README: all listed values are machine-learned estimates of what the stated method would give and should not be cited as calculations or measurements. Some random noise has been added.

In this work, the best-site segregation energy for substitutional B in the interfacial region of Ta2AlC/Si(001) (remark: an idealized interface) at the surrogate DFT-r2SCAN level is -0.79 eV.
Q: What is the surrogate DFT-r2SCAN segregation energy (minimum dopant energy over interface sites minus its energy within the semiconductor) for the amorphous HfO2/Si(001) heterointerface hosting Al on the Si sublattice (remark: an idealized interface; a learned potential made the glass)? A: about -1.07 eV.
The surrogate DFT-r2SCAN prediction for the segregation energy per atom (most stable interface position minus a position inside the semiconductor) of interstitial Ni at the Si(110) face beneath a layer of VN (rock salt) (remark: an idealized interface) is -0.32 eV.
Checked the surrogate DFT-r2SCAN segregation energy per dopant atom for the Nb interstitial placed at the TaGe2 (CrSi2 type)-on-Si(110) interface (remark: an idealized interface) and got -2.5 eV.
Our surrogate DFT-r2SCAN estimate of the segregation energy per atom (most stable interface position minus a position inside the semiconductor) for a single Se atom replacing Si in the interfacial region of IrSi/SiGe(001) (remark: an idealized interface) is -1.95 eV.
Result for interstitial Pt at the boundary between Ge(111) and a film of Ni3Ge (Cu3Au type) (remark: an idealized interface), surrogate DFT-r2SCAN level, energy of segregation (dopant at the optimal interface site minus dopant in the semiconductor): -1.2 eV.
The surrogate DFT-r2SCAN value of the segregation energy (final minus initial energy as the dopant leaves the semiconductor interior for the best interface site) for P substituting for Ge at the PdCu (relaxed from COD 9008813)/Ge(001) interface (remark: an idealized interface) is -1.29 eV.
With exchange and correlation described by surrogate DFT-r2SCAN, the solute segregation energy (energy with the dopant at its preferred interface site less that with it in the semiconductor) for Ti at an interstitial site at the interface of SiGe(001) with an overlayer of amorphous Ti0.8B0.2O1.63N0.18 (remark: an idealized interface; a learned potential made the glass) is -2.8 eV.
Within the surrogate DFT-r2SCAN approximation, the bulk-to-interface segregation energy for substitutional N placed at the MgGa2-on-Si(111) interface (remark: an idealized interface) takes the value -1.5 eV.
In this work, the bulk-to-interface transfer energy (dopant energy at the best interface site minus that in the semiconductor) for Sn on the Ge sublattice at the plane of contact between PtGe2 and Ge(001) (remark: an idealized interface) at the surrogate DFT-r2SCAN level is -0.5 eV.
The segregation energy (minimum dopant energy over interface sites minus its energy within the semiconductor) obtained with surrogate DFT-r2SCAN for Al at an interstitial site at the interface that Si(111) forms with Ti2Ga3 (relaxed from COD 1522704) (remark: an idealized interface) is -1.3 eV.
According to surrogate DFT-r2SCAN, the energy of segregation (dopant at the optimal interface site minus dopant in the semiconductor) for the Ir (fcc)/Si(001) interface with Se at a site normally held by Si (remark: an idealized interface) equals -2.2 eV.
